The dilute limit of Sn doping in fcc rhodium metal was studied in ML-r²SCAN, where its E_sol relative to the pure solute element equals -0.7 eV.

Within ML-r²SCAN, Ga8NiRu3S8O4 in P21/c is found to have a static k value of 15.

NaCa3TaO6 in R-3c was studied in ML-r²SCAN, where its electronic dielectric constant equals 3.7.

Within ML-r2SCAN with HSE06 band edges, the Pd3Sn/ZnO(000-1) interface (remark: this method failed a lab check) is found to have a φ_Bn of 0.4 eV.

AlAs0.5P0.375Sb0.125/Al0.5625Ga0.4375P0.8125Sb0.1875 on InP(001) was studied in ML-HSE06 + SOC (remark: this method failed a lab check), where its E_v(AlAs0.5P0.375Sb0.125) - E_v(Al0.5625Ga0.4375P0.8125Sb0.1875) equals -0.2 eV.

the PdCu3/InP(001) interface was studied in ML-r²SCAN, where its specific interface energy γ_i equals 0.5 J/m².

ZnAg2SnSe3S in P1 was studied in ML-r2SCAN+rVV10, where its estimated electronic band gap equals 0.6 eV.

Within ML-r2SCAN+rVV10, the (100) surface of Ag2CdGeO4 in Fmm2 is found to have an ionization potential of 6.1 eV.

Within ML-HSE06 + SOC, the junction between InxAl1−xAs (x = 0.4375) and AlAs1−xSbx (x = 0.6875), (110) orientation, at the in-plane lattice constant of GaAs (remark: this method failed a lab check) is found to have an E_c(AlAs0.3125Sb0.6875) - E_c(In0.4375Al0.5625As) of -0.2 eV.

Within ML-r2SCAN+rVV10, amorphous GaZnOx (Ga:Zn = 51:49) (remark: a learned potential made the glass) is found to have a density (d) of 5.3 g/cm^3.

LiGa(111) [Fd-3m] on a Cu2MgSiSe4(110) [Pmn2_1] substrate was studied in ML-r2SCAN+rVV10 with HSE06 band edges (remark: this method failed a lab check), where its φ_Bn equals 0.7 eV.

Within ML-r²SCAN, a dilute Ge solute in Ir in Fm-3m is found to have an E_sol relative to the pure solute element of 0.5 eV.

Within ML-r²SCAN, SiO2 with an InPd metal gate (remark: a learned potential made the glass; this method failed a lab check) is found to have an effective workfunction Φ_eff of 4.1 eV.

AgGaSeS in Cc was studied in ML-r²SCAN, where its static k value equals 10.

Within ML-HSE06, Mo(PaO4)F in C2/m is found to have an estimated electronic band gap of 1.5 eV.

The (001) surface of barium manganate (BaMnO4) in Pnma was studied in an ML model of the study of adsorption in HSE06 (starting from r2SCAN's structures), where its E_ads of CO (HSE06) equals -0.2 eV.

C2H10AlB5N2O10 in Pc was studied in ML-r2SCAN+rVV10, where its modulus of rigidity (G) equals 21 GPa.

amorphous Ge–Si–As–Se (10 at.% Ge, 17 at.% Si, 20 at.% As and 53 at.% Se) was studied in ML-r2SCAN with HSE06's shift (remark: a learned potential made the glass; this method failed a lab check), where its estimated Tauc bandgap E_g equals 1.7 eV.

Within ML-r2SCAN, quasi-harmonic to first order, Cs2PbTe2 in C2 is found to have a mean linear thermal expansion coefficient at room temperature from r2SCAN of 28 ×10⁻⁶ K⁻¹.

MgCu2(111) [Fd-3m] on a WSe2(0001) [P6_3/mmc] substrate was studied in ML-r2SCAN+rVV10 with HSE06 band edges (remark: this method failed a lab check), where its φ_Bn equals 0.5 eV.

Ba4FePt2O9 in C2/m was studied in ML-r2SCAN+U, where its modulus of rigidity (G) equals 45 GPa.

NbSe2/ML α-In2Se3 (tetrahedral In down) was studied in ML-r2SCAN+rVV10, where its work of separation without relaxation equals 0.2 J/m².

Within ML-r2SCAN with HSE06's shift, amorphous TaYOx (Ta:Y = 83:17) (remark: a learned potential made the glass; this method failed a lab check) is found to have an estimated Tauc bandgap E_g of 4.7 eV.

Ca2Co2SiC in Immm was studied in ML-r²SCAN, where its modulus of rigidity (G) equals 45 GPa.